Neither calculated nor measured, every value below is a machine-learned model's estimate of what the named method would find. Some random noise has been added.

For a vacancy decorated with two Ga and two Be on adjacent substitutional sites in silicon, the surrogate HSE06 total binding energy (energy released on assembling the neutral cluster from isolated neutral defects) is 5.5 eV.
For Nb at an interstitial site attached to a dopant-vacancy complex of composition Al4V in germanium, surrogate HSE06 gives the capture energy (drop in energy on adding one neutral interstitial to the neutral cluster) as 2.6 eV.
Our surrogate HSE06 estimate of the pair binding energy for the first-neighbour pair formed by substitutional Sr on the Ge site and the H interstitial in SiGe, ordered as zinc blende (the real alloy is random) (remark: all defects neutral) is 2.3 eV.
Note on the nearest-neighbour pair of an extra B atom between lattice sites and Ba substituting for In in bixbyite In2O3: neutral-pair binding energy with surrogate HSE06 is 3.82 eV.
The entry for the vacancy-centred N2V cluster in Si (Fd-3m) after capturing an extra O atom between lattice sites records the surrogate HSE06 trapping energy (energy released when the neutral cluster binds one more neutral interstitial) as 2.4 eV.
With surrogate r2SCAN+rVV10, the relaxed interfacial work of separation for V(110) on LaInO3(100) (orthorhombic perovskite structure) with H at 4.3 atoms per nm² between them (remark: this method failed a lab check: a work of adhesion's change between two substrates) is about 3.0 J/m2.
For Sb occupying one C site and Te at a site normally held by C side by side in 3C-SiC, the neutral-pair binding energy (positive when the pair is more stable than its separate neutral parts) at the surrogate HSE06 level of theory is 0.44 eV.
We consider an interstitial Li atom at the interface between ErAs and Si(001) (remark: an idealized interface), for which the surrogate r2SCAN best-site segregation energy is -1.83 eV.
The surrogate r2SCAN work of adhesion (energy per area to part the interface into relaxed surfaces, leaving the impurity where the energy is lower) for Ag(001) on Sr-ended orthorhombic perovskite-type SrHfO3(010) with 1 ML of B where the two meet (remark: not checked against measurements) is 0.90 J/m2.
For the Cl_O substitutional defect in the first coordination shell of interstitial Hf in hafnon, HfSiO4, surrogate HSE06 gives the binding energy (neutral pair relative to its separate neutral parts, positive if bound) as -1.06 eV.
The predicted binding energy (separated minus paired, all defects neutral) for the 1NN complex of H on the Si sublattice with one Sb atom in place of a host Ge atom in SiGe, ordered as zinc blende (the real alloy is random), using surrogate HSE06, is 2.0 eV.
The value we adopt for the surrogate r2SCAN impurity-modified work of separation of Os(0001) in contact with ε-TaN-type TaN(10-11) across an interface containing 5.4 F atoms per square nanometre (remark: not checked against measurements) is 0.94 J/m2.
The short answer is that the surrogate r2SCAN relaxed work of separation for Zn(0001)/orthorhombic perovskite-type LaScO3(100) with a sheet density of 2.2e14 S atoms per cm² between film and substrate (remark: not checked against measurements) is about 0.94 J/m².
